Task: estimate the ML-r²SCAN+rVV10 result for Si₅H₆N₂O₂S in P1̄, no. 2.
Answer: 11 component of the elastic stiffness tensor in Voigt notation 41 GPa

Task: estimate the ML-r²SCAN+rVV10 result for strontium bismuth scandium oxide (Sr₂BiScO₆) in P2₁/c, no. 14.
Answer: 11 component of the elastic stiffness tensor in Voigt notation 238 GPa

Task: estimate the ML-r²SCAN result for iridium osmium telluride (IrOs₂Te₆) in Pca2₁, no. 29.
Answer: 11 component of the elastic stiffness tensor in Voigt notation 241 GPa

Q: What does ML-r²SCAN+U and HSE06 give for samarium titanium tin oxide (Sm₂Ti₃Sn₂O₁₃) in I4₁22, no. 98?
A: The 11 component of the elastic stiffness tensor in Voigt notation is 263 GPa.

Task: estimate the ML-r²SCAN result for hafnium cobalt silicide (Hf₄Co₄Si₇) in I4/mmm, no. 139.
Answer: 11 component of the elastic stiffness tensor in Voigt notation 379 GPa

Task: estimate the ML-r²SCAN result for intermetallic Pr₂NiSn₄ in Pnma, no. 62.
Answer: 11 component of the elastic stiffness tensor in Voigt notation 124 GPa

Task: estimate the ML-r²SCAN+rVV10 result for bismuth manganese telluride (Bi₄MnTe₇) in C2/m, no. 12.
Answer: 11 component of the elastic stiffness tensor in Voigt notation 60 GPa

Q: What does ML-r²SCAN give for intermetallic La₂Fe₁₇Ir₃ in R3̄m, no. 166?
A: The 11 component of the elastic stiffness tensor in Voigt notation is 224 GPa.

Task: estimate the ML-r²SCAN+U result for V₂CaRa₂Si₄O₁₄ in P1̄, no. 2.
Answer: 11 component of the elastic stiffness tensor in Voigt notation 169 GPa

Q: What does ML-r²SCAN give for Rb₃InO₆H₆ in Cc, no. 9?
A: The 11 component of the elastic stiffness tensor in Voigt notation is 43 GPa.

Q: What does ML-r²SCAN give for copper zinc indium sulfide (CuZn₂InS₄) in Pmn2₁, no. 31?
A: The 11 component of the elastic stiffness tensor in Voigt notation is 120 GPa.

Q: What does ML-r²SCAN give for intermetallic Y₃IrPd₂ in Cmmm, no. 65?
A: The 11 component of the elastic stiffness tensor in Voigt notation is 158 GPa.

Task: estimate the ML-r²SCAN+rVV10 result for gallium iodide (GaI₃) in Cmcm, no. 63.
Answer: 11 component of the elastic stiffness tensor in Voigt notation 17 GPa

Task: estimate the ML-r²SCAN result for palladium vanadium arsenide (Pd₂VAs) in Cmcm, no. 63.
Answer: 11 component of the elastic stiffness tensor in Voigt notation 195 GPa

Task: estimate the ML-r²SCAN result for intermetallic HoZn in Pbcm, no. 57.
Answer: 11 component of the elastic stiffness tensor in Voigt notation 110 GPa

Q: What does ML-r²SCAN+rVV10 give for Pb3Te2Cl2 in C2/m?
A: The 11 component of the elastic stiffness tensor in Voigt notation is 41 GPa.

Task: estimate the ML-r²SCAN result for TbRhO3 in Pnma.
Answer: 11 component of the elastic stiffness tensor in Voigt notation 331 GPa

Task: estimate the ML-r²SCAN+rVV10 and r²SCAN result for cadmium beryllium sulfide (Cd₄BeS₅) in I4̄, no. 82.
Answer: 11 component of the elastic stiffness tensor in Voigt notation 91 GPa

Q: What does ML-r²SCAN give for intermetallic Sn₄Cu₃Au₂ in P3̄m1, no. 164?
A: The 11 component of the elastic stiffness tensor in Voigt notation is 125 GPa.

Q: What does ML-r²SCAN+rVV10 give for Mn₄Ti₂Ge₄S₁₇ in P4/mmm, no. 123?
A: The 11 component of the elastic stiffness tensor in Voigt notation is 82 GPa.

Q: What does ML-r²SCAN give for intermetallic SrLa₂Zn₉Pd₆ in P4̄3n, no. 218?
A: The 11 component of the elastic stiffness tensor in Voigt notation is 128 GPa.

Q: What does ML-r²SCAN give for PrIrSi2 in Cmcm?
A: The 11 component of the elastic stiffness tensor in Voigt notation is 196 GPa.

Q: What does ML-r²SCAN give for intermetallic Hf₃ScIr₄Pt₄ in Pmmm, no. 47?
A: The 11 component of the elastic stiffness tensor in Voigt notation is 371 GPa.

Q: What does ML-r²SCAN give for MnSi in C2/m?
A: The 11 component of the elastic stiffness tensor in Voigt notation is 262 GPa.